* (1 1 2)-oriented Mn5PtB2 surface [I4/mcm]: an ML model of the study of adsorption in HSE06 (starting from r2SCAN's structures) HSE06 adsorption energy of CO -1.89 eV
* (1 0 0)-oriented orthorhombic Ca3Mn2O7 surface [Cmc21]: ML-r²SCAN CO adsorption energy (r2SCAN) -0.84 eV
* (3 3 1)-oriented Ti2FeRh surface [Fm-3m]: ML-RPBE DFT-RPBE adsorption energy E_ads of N -1.85 eV
* (1 0 0)-oriented Tl4TeSe5 surface [P-1]: an ML model of the study of adsorption in HSE06 (starting from r2SCAN's structures) HSE06 adsorption energy of CO -0.02 eV